Estimates, from a fitted model

ML-estimated forbidden gap [eV]:
Al0.1Ga1.9O3: 5.06
Fe2Te4S11: 1.37
AsP0.3Ge0.7Pt: 0.64
CdAlPSe: 2.54
LiBCuO3: 2.56
Rb2Na2GeO4: 4.46
CaAgSb0.98P0.02: 0.63
FeInZnO4: 2.22
CsLa2Ag3O5: 3.07
SmNbS4: 1.58
In0.42Ga0.58BrO0.052: 2.31
InSb0.92Te0.08: 0.33
tetragonal InCu0.95Ni0.05S2 (#122): 1.50
KHfAsO5: 5.00
CsCu3TiSe4: 1.77
SrPr2NiO5: 2.27
Bi0.9Dy0.1VO4: 2.66
ZrVN3: 1.49
Rb1.95N0.05H0.48TeCl6: 2.60
BaV2Nb2O11: 2.09
PrYO3: 5.32
VS0.25Se0.75F0.06: 0.33
EuPr2Se4: 1.40
Sr3BeAl6O13: 6.57
Na3Er2F9: 10.19
K0.1Li0.9Ca4B3Te9: 1.62
Ba2CrTa0.8V0.2O6: 2.14
AgCl0.85Br0.15: 2.92
CsAsO2: 4.01
Ba2MgMo0.8Cr0.2O6 (Fm-3m): 2.42
GeH6Zr0.04C0.96I3N3: 2.32
Cs7Sb2I: 1.61